ML-r²SCAN+rVV10 with HSE06 band edges gives Ni(001) on SrO(110) (rock salt structure) an electron Schottky barrier of 1.73 eV.